Estimated by a model fitted to DFT

Crystal & Symmetry & Case & Method & Remark & Result \\
\hline
bixbyite Sc2O3 & - & first-neighbour pair formed by K at an interstitial site and Mg at a site normally held by Sc & estimated HSE06 & shallow levels aren't counted & E(+1/0) − E_VBM 0.45 eV \\
4H-SiC & P63mc & N_i interstitial beside Li replacing a C atom & ML-estimated HSE06 & shallow levels aren't counted & position of the +1/0 level above the VBM 1.12 eV \\